## AlCr3VC8 (space group R3m, No. 160)
ML-HSE06 results
estimated bandgap energy: 0.00 eV

## SrCu(SO4)2 (space group P-1, No. 2)
ML-r2SCAN results
estimated bandgap energy: 1.49 eV